Surrogate-model predictions (not calculations):

Q: What does ML-r2SCAN give for PbZr3 in contact with zirconia (remark: a learned potential made the glass; this method failed a lab check)?
A: The gate electrode EWF is 3.70 eV.

Q: What does ML-r2SCAN give for Ga3Sb on amorphous Al2O3 (remark: a learned potential made the glass; this method failed a lab check)?
A: The gate electrode EWF is 4.06 eV.

Task: estimate the ML-r2SCAN result for In3Re in contact with alumina (remark: a learned potential made the glass; this method failed a lab check).
Answer: gate electrode EWF 4.02 eV

Task: estimate the ML-r2SCAN result for GaNi in contact with hafnium oxide (remark: a learned potential made the glass; this method failed a lab check).
Answer: gate electrode EWF 4.00 eV